Estimates, from a fitted model

Table. ML-estimated fundamental band gap [electron volts].
Br9Er1.9Rb3Sb0.1 | 4.12
I-42d Cu0.85Ag0.15BTe2 | 2.08
P6_3/mmc Tl0.2K0.8NiCl3 | 2.99
PtZn3SrO6 | 2.40
CdCs3Cl5 | 5.25
BaNaAlS2.85Se0.15 | 3.76
YbCrS3 | 0.96
Ta2NaPS10 | 1.95